# Approximate values from a learned model for real and hypothetical materials

compound; space group; functional; volume [Å³/atom]
PdTiO4; Pnma; ML-r²SCAN; 11
LaBiCl4F2; C2; ML-HSE06; 27
CaMgH2F2; P4_2/mcm; ML-r²SCAN; 11
CrMnGaC; P6_3mc; ML-r²SCAN; 11
Ca3Tl2Ru3O12; Pmn2_1; ML-r²SCAN; 12
LaAl3; Pm-3m; ML-r2SCAN+rVV10; 22
CuSn3Te4; Cmmm; ML-r2SCAN+rVV10; 29
HfW2O8; Immm; ML-r²SCAN; 15
SnPdBr8; Pm-3m; ML-r2SCAN+rVV10; 31
CsIr2S4; Pm; ML-r2SCAN+rVV10; 22
Hf2ScSi; Cmcm; ML-r²SCAN; 21
La5CoAg; C2/c; ML-r²SCAN; 32